# ML estimates

amorphous As31Sr30Al30Y9 oxide / an ML model of a learned potential / density (d): 3.91 g cm⁻³
amorphous Si87Mg13 oxynitride with 14% N / an ML model of a learned potential / density (d): 2.42 g cm⁻³
a-Si₀.₃₅Te₀.₃S₀.₃₅ / an ML model of a learned potential / density (d): 2.81 g cm⁻³
amorphous Se71Al29 oxide / an ML model of a learned potential / density (d): 3.40 g cm⁻³